Compound  Space group  Functional  Lowest plasma frequency [eV]
CaLa3Rh8  R3m  ML-r2SCAN meta-GGA  3.59
ordered In3Te1.5S0.5As  P3  ML-r2SCAN+rVV10  0.98
MoNiAu2  P4mm  ML-r2SCAN meta-GGA  4.35
Hf6CuAg2Rh3  P1  ML-r2SCAN meta-GGA  2.51